According to an ML model of a dielectric-dependent hybrid + SOC, the β-(Al<sub>x</sub>Ga<sub>1−x</sub>)<sub>2</sub>O<sub>3</sub> (x = 0.375)/β-Al<sub>1.25</sub>In<sub>0.25</sub>Ga<sub>0.5</sub>O<sub>3</sub> interface on a (001) β-Al<sub>0.5</sub>Ga<sub>1.5</sub>O<sub>3</sub> substrate (remark: this method failed a lab check) has a VBO (β-Al<sub>0.75</sub>Ga<sub>1.25</sub>O<sub>3</sub> relative to β-Al<sub>1.25</sub>In<sub>0.25</sub>Ga<sub>0.5</sub>O<sub>3</sub>) of 0.13 eV. At the ML model of a dielectric-dependent hybrid + SOC level, NaSbO3/PbZr0.25Ge0.75O3 on KTa0.5Sb0.5O3(001) (remark: this method failed a lab check) shows a VBO (NaSbO<sub>3</sub> relative to PbZr<sub>0.25</sub>Ge<sub>0.75</sub>O<sub>3</sub>) of -1.41 eV. At the ML model of a dielectric-dependent hybrid + SOC level, the β-(Al<sub>x</sub>Ga<sub>1−x</sub>)<sub>2</sub>O<sub>3</sub> (x = 0.125)/β-Ga<sub>2</sub>O<sub>3</sub> interface on a (001) β-Al<sub>0.5</sub>In<sub>0.25</sub>Ga<sub>1.25</sub>O<sub>3</sub> substrate (remark: this method failed a lab check) shows a VBO (β-Al<sub>0.25</sub>Ga<sub>1.75</sub>O<sub>3</sub> relative to β-Ga<sub>2</sub>O<sub>3</sub>) of 0.00 eV. At the ML model of a dielectric-dependent hybrid + SOC level, β-Al0.25In0.25Ga1.5O3/β-Al0.75Ga1.25O3 on β-In0.25Ga1.75O3(010) (remark: this method failed a lab check) shows a VBO (β-Al<sub>0.25</sub>In<sub>0.25</sub>Ga<sub>1.5</sub>O<sub>3</sub> relative to β-Al<sub>0.75</sub>Ga<sub>1.25</sub>O<sub>3</sub>) of -0.03 eV. At the ML model of a dielectric-dependent hybrid + SOC level, the β-Al<sub>0.75</sub>In<sub>0.5</sub>Ga<sub>0.75</sub>O<sub>3</sub>/β-Al<sub>1.5</sub>In<sub>0.25</sub>Ga<sub>0.25</sub>O<sub>3</sub> interface on a (001) β-Al<sub>1.5</sub>In<sub>0.25</sub>Ga<sub>0.25</sub>O<sub>3</sub> substrate (remark: this method failed a lab check) shows a VBO (β-Al<sub>0.75</sub>In<sub>0.5</sub>Ga<sub>0.75</sub>O<sub>3</sub> relative to β-Al<sub>1.5</sub>In<sub>0.25</sub>Ga<sub>0.25</sub>O<sub>3</sub>) of 0.46 eV. At the ML model of a dielectric-dependent hybrid + SOC level, β-Al0.75In0.25GaO3/β-Al1.5In0.25Ga0.25O3 on β-Al0.75In0.25GaO3(−201) (remark: this method failed a lab check) shows a VBO (β-Al<sub>0.75</sub>In<sub>0.25</sub>GaO<sub>3</sub> relative to β-Al<sub>1.5</sub>In<sub>0.25</sub>Ga<sub>0.25</sub>O<sub>3</sub>) of 0.25 eV. At the ML model of a dielectric-dependent hybrid + SOC level, the KNbO<sub>3</sub>/K<sub>0.5</sub>Ag<sub>0.5</sub>Ta<sub>0.25</sub>Nb<sub>0.75</sub>O<sub>3</sub> interface on a (001) BaTiO<sub>3</sub> substrate (remark: this method failed a lab check) shows a VBO (KNbO<sub>3</sub> relative to K<sub>0.5</sub>Ag<sub>0.5</sub>Ta<sub>0.25</sub>Nb<sub>0.75</sub>O<sub>3</sub>) of -0.22 eV. According to an ML model of a dielectric-dependent hybrid + SOC, the Ba<sub>x</sub>Sr<sub>1−x</sub>ZrO<sub>3</sub> (x = 0.5)/PbTiO<sub>3</sub> interface on a (001) PbHfO<sub>3</sub> substrate (remark: this method failed a lab check) has a VBO (Ba<sub>0.5</sub>Sr<sub>0.5</sub>ZrO<sub>3</sub> relative to PbTiO<sub>3</sub>) of -1.46 eV. According to an ML model of a dielectric-dependent hybrid + SOC, the β-(Al<sub>x</sub>Ga<sub>1−x</sub>)<sub>2</sub>O<sub>3</sub> (x = 0.375)/β-Al<sub>0.25</sub>In<sub>0.25</sub>Ga<sub>1.5</sub>O<sub>3</sub> interface on a (001) β-In<sub>0.25</sub>Ga<sub>1.75</sub>O<sub>3</sub> substrate (remark: this method failed a lab check) has a VBO (β-Al<sub>0.75</sub>Ga<sub>1.25</sub>O<sub>3</sub> relative to β-Al<sub>0.25</sub>In<sub>0.25</sub>Ga<sub>1.5</sub>O<sub>3</sub>) of -0.02 eV. According to an ML model of a dielectric-dependent hybrid + SOC, the β-(Al<sub>x</sub>Ga<sub>1−x</sub>)<sub>2</sub>O<sub>3</sub> (x = 0.625)/β-Al<sub>0.5</sub>In<sub>0.25</sub>Ga<sub>1.25</sub>O<sub>3</sub> interface on a (010) β-Ga<sub>2</sub>O<sub>3</sub> substrate (remark: this method failed a lab check) has a VBO (β-Al<sub>1.25</sub>Ga<sub>0.75</sub>O<sub>3</sub> relative to β-Al<sub>0.5</sub>In<sub>0.25</sub>Ga<sub>1.25</sub>O<sub>3</sub>) of -0.16 eV. At the ML model of a dielectric-dependent hybrid + SOC level, the SrZrO<sub>3</sub>/PbZr<sub>x</sub>Ti<sub>1−x</sub>O<sub>3</sub> (x = 0.75) interface on a (001) Ba<sub>0.5</sub>Ca<sub>0.5</sub>TiO<sub>3</sub> substrate (remark: this method failed a lab check) shows a VBO (SrZrO<sub>3</sub> relative to PbZr<sub>0.75</sub>Ti<sub>0.25</sub>O<sub>3</sub>) of -1.40 eV. At the ML model of a dielectric-dependent hybrid + SOC level, the Ba<sub>x</sub>Sr<sub>1−x</sub>HfO<sub>3</sub> (x = 0.5)/Ba<sub>x</sub>Sr<sub>1−x</sub>ZrO<sub>3</sub> (x = 0.5) interface on a (001) PrScO<sub>3</sub> substrate (remark: this method failed a lab check) shows a VBO (Ba<sub>0.5</sub>Sr<sub>0.5</sub>HfO<sub>3</sub> relative to Ba<sub>0.5</sub>Sr<sub>0.5</sub>ZrO<sub>3</sub>) of 0.01 eV.